Estimated by a model fitted to DFT

crystal	space group	case	functional	remark	result
α-SnO	-	Al(Sn)–Li(Sn)	ML-estimated HSE06 hybrid DFT	-	pair binding energy (energy cost of separating the pair) for (Al(Sn)-Li(Sn))^2- formed from Al(Sn)^- + Li(Sn)^- -0.18 eV
o-HfO2	Pca21	complex of an yttrium atom occupying a hafnium lattice site and vanadium at an interstitial site	ML-predicted HSE06 hybrid DFT	shallow levels aren't counted	(2-/3-) triple acceptor level above the valence band 5.57 eV
Te1 Zn1	F-43m	diffusion of interstitial hafnium, zinc-blende, net charge +4	ML-r2SCAN meta-GGA	-	migration barrier 1.63 eV
B4 ZnO	-	Li(i)–Li(i)	ML-predicted HSE06 hybrid DFT	-	pair binding energy (energy cost of separating the pair) for (Li(i)-Li(i))^2+ formed from Li(i)^+ + Li(i)^+ -0.32 eV
O2 Ti1	I41/amd	manganese–vacancy pair moving on the titanium sublattice, anatase, singly negative	ML-predicted r2SCAN meta-GGA	-	migration barrier 2.62 eV
diamond cubic Si	Fd-3m	F(Si)–V(Si)	estimated HSE06 hybrid DFT	-	pair binding energy (energy cost of separating the pair) for (F(Si)-V(Si))^2+ formed from F(Si)^2+ + V(Si)^0 3.18 eV
periclase (MgO)	-	As(O)–Cl(i)	surrogate HSE06 hybrid DFT	-	pair binding energy (energy cost of separating the pair) for (As(O)-Cl(i))^3+ formed from As(O)^2+ + Cl(i)^+ 0.57 eV
CuAu-I ordered InGaAs2	P-4m2	C(Ga)–P(Ga), an ordered alloy	ML-estimated HSE06 hybrid DFT	shallow levels aren't counted	(2+/+) double donor level below the conduction band 0.45 eV
Ge-I	-	O(Ge)–C(i)	ML-estimated HSE06 hybrid DFT	-	pair binding energy (energy cost of separating the pair) for neutral pair from neutral constituents 2.61 eV
cubic Y2O3	Ia-3	Mo(Y)–Nb(Y)	surrogate HSE06 hybrid DFT	-	pair binding energy (energy cost of separating the pair) for (Mo(Y)-Nb(Y))^+ formed from Mo(Y)^0 + Nb(Y)^+ 0.49 eV
4H-SiC	P63mc	Cl(C)–O(Si)	ML-estimated HSE06 hybrid DFT	-	pair binding energy (energy cost of separating the pair) for n-type limit, E_F = E_c 3.95 eV
h-BN	P63/mmc	C on N's site next to Cu on B's site	ML-estimated HSE06 hybrid DFT	-	pair binding energy (energy cost of separating the pair) for (C(N)-Cu(B))^3- formed from C(N)^- + Cu(B)^2- -1.89 eV
monoclinic ZrO2	-	Ti(Zr)–Mn(i)	ML-estimated HSE06 hybrid DFT	-	pair binding energy (energy cost of separating the pair) for (Ti(Zr)-Mn(i))^2+ formed from Ti(Zr)^0 + Mn(i)^2+ 0.47 eV
C	Fd-3m	diffusion of interstitial gallium, diamond-cubic, triply positive	estimated HSE06 hybrid DFT	-	migration barrier 2.4 eV
rutile GeO2	-	C(O)–V(O)	ML-estimated HSE06 hybrid DFT	-	pair binding energy (energy cost of separating the pair) for (C(O)-V(O))^+ formed from C(O)^- + V(O)^2+ 1.64 eV
Ga1 In1 O4 Zn1	P2/m	B(In)–Zr(Ga), an ordered alloy	ML-estimated HSE06 hybrid DFT	shallow levels aren't counted	(2+/+) double donor level above the valence band 0.08 eV
wurtzite GaN	P63mc	Y(Ga)–C(i)	ML-estimated HSE06 hybrid DFT	-	pair binding energy (energy cost of separating the pair) for (Y(Ga)-C(i))^+ formed from Y(Ga)^0 + C(i)^+ 0.31 eV
2H-MoS2	P63/mmc	Si(Mo)–O(i)	estimated HSE06 hybrid DFT	shallow levels aren't counted	(0/-) acceptor level above the valence band 0.47 eV
wurtzite BeO	-	Cu(i)–O(i)	surrogate HSE06 hybrid DFT	shallow levels aren't counted	(2+/+) double donor level above the valence band 2.55 eV
beta-Ga2O3	-	Be(Ga)–Sr(Ga)	estimated HSE06 hybrid DFT	shallow levels aren't counted	(-/2-) double acceptor level above the valence band 1.91 eV
sinoite (Si2N2O)	-	In(Si)–V(O)	ML-HSE06 hybrid DFT	shallow levels aren't counted	(+/-) transition level above the valence band 2.23 eV
Ca1 F2	Fm-3m	diffusion of interstitial indium, fluorite-type, singly positive	ML-predicted r2SCAN meta-GGA	-	migration barrier 1.2 eV
beta-Si3N4	P63/m	Nb on Si's site next to Nb on Si's site	surrogate HSE06 hybrid DFT	-	pair binding energy (energy cost of separating the pair) for (Nb(Si)-Nb(Si))^2- formed from Nb(Si)^- + Nb(Si)^- 0.79 eV
zircon-type HfSiO4	-	Lu(Hf)–K(i)	surrogate HSE06 hybrid DFT	shallow levels aren't counted	(+/0) donor level above the valence band 0.07 eV
θ-Al2O3	C2/m	Sr(Al)–Mn(i)	surrogate HSE06 hybrid DFT	shallow levels aren't counted	(0/-) acceptor level above the valence band 4.9 eV
wurtzite AlN	P63mc	Cd(Al)–Sc(Al)	ML-estimated HSE06 hybrid DFT	-	pair binding energy (energy cost of separating the pair) for (Cd(Al)-Sc(Al))^0 formed from Cd(Al)^0 + Sc(Al)^0 0.07 eV
zincblende GaAs	F-43m	Cu(Ga)–Na(Ga)	ML-estimated HSE06 hybrid DFT	-	pair binding energy (energy cost of separating the pair) for n-type limit, E_F = E_c -1.1 eV
zincblende GaP	-	Sr(Ga)–H(i)	estimated HSE06 hybrid DFT	shallow levels aren't counted	(0/2-) transition level above the valence band 1.92 eV
Hf1 O4 Zr1	Pc	C(O)–Sr(Zr), an ordered alloy	estimated HSE06 hybrid DFT	shallow levels aren't counted	(4+/2+) transition level below the conduction band 2.72 eV
S2 W1	P63/mmc	diffusion of interstitial palladium, bulk 2H, doubly positive	estimated HSE06 hybrid DFT	-	migration barrier 1.11 eV
F1 O1 Y1	R-3m	hafnium–vacancy pair moving on the yttrium sublattice, rhombohedral, doubly negative	estimated r2SCAN meta-GGA	-	migration barrier 3.32 eV
CoSi2	Fm-3m	S migration by the vacancy mechanism, fluorite-type, on Si's site, paired with a vacancy of Si	estimated r2SCAN meta-GGA	-	migration barrier 2.14 eV